Estimates only: a machine-learned model predicted what each named method would give, and no value below is a calculation or measurement. Some random noise has been added.

The estimated hybrid DFT (HSE06) prediction for the stepwise interstitial binding energy of the defect in Si-I made by adding a single Co interstitial to the dopant-decorated vacancy Be4V (remark: all defects neutral) is 1.43 eV.
[estimated hybrid DFT (HSE06)] The binding energy of the complex (neutral pair from neutral constituents, energy released on pairing) for Co on Si's site next to Mg on Si's site in diamond cubic Si (Fd-3m) is 1.0 eV.
If you need the E$_{bind}$ (neutral pair from neutral constituents, isolated defects minus complex) for Mn on Ge's site next to Sr on Si's site in zinc-blende SiGe (F-43m, an ordered alloy), estimated hybrid DFT (HSE06) gives about 2.2 eV.
At the estimated hybrid DFT (HSE06) level, the binding energy Eb for neutral pair from neutral constituents (positive if bound) for a vanadium substitutional paired with lithium at an interstitial site in Si is about 0.9 eV.
System: the vacancy–Co complex (Vac_Ge–Co_i) in diamond-cubic Ge; functional: estimated hybrid DFT (HSE06); binding energy (positive if they attract) (between neutral defects): about 3.0 eV.
Our estimated hybrid DFT (HSE06) estimate of the binding energy E_b (neutral pair from neutral constituents, energy cost of separating the pair) for Se on Ge's site next to interstitial H in diamond-cubic Ge (Fd-3m) is about 1.4 eV.
The estimated hybrid DFT (HSE06) value of the binding energy (positive if they attract) (between neutral defects) for Ru on Si's site next to interstitial S in diamond cubic Si (Fd-3m) is about 1.38 eV.
Entry for a substitutional carbon atom adjacent to nitrogen in an interstitial position in Si-I: estimated hybrid DFT (HSE06) pairing energy (neutral defects, positive if bound) = 0.77 eV.
At the estimated hybrid DFT (HSE06) level, the binding energy for neutral pair from neutral constituents (positive if bound) for a C interstitial complexed with a F interstitial in germanium is 1.7 eV.
The estimated hybrid DFT (HSE06) binding energy (positive if they attract) (between neutral defects) for Be on Si's site next to interstitial Zr in diamond cubic Si (Fd-3m) is about 2.7 eV.
For reference, the estimated hybrid DFT (HSE06) binding energy (positive if they attract) (between neutral defects) for a complex of a Nb atom occupying a Si lattice site and an interstitial Li atom in zincblende SiGe (chemically ordered alloy) is 0.34 eV.
Note that the estimated hybrid DFT (HSE06) E_bind (positive means attraction) for neutral defects for a defect pair of fluorine on the silicon site and nickel on the germanium site (F_Si–Ni_Ge) in zinc-blende SiGe (ordered alloy structure) is 1.58 eV.
Note that the estimated hybrid DFT (HSE06) binding energy (positive if they attract) (between neutral defects) for S on Ge's site next to Sb on Ge's site in zinc-blende SiGe (F-43m, an ordered alloy) is 0.2 eV.
With estimated hybrid DFT (HSE06), the total binding energy for a vacancy whose nearest neighbours include three Ge and one Al in Si (remark: all defects neutral) is about 3.0 eV.
Estimated hybrid DFT (HSE06) pair binding energy (positive means attraction) for neutral pair from neutral constituents for the palladium–copper complex (PdSi–CuSi) in zinc-blende SiGe (long-range-ordered alloy): 0.3 eV.
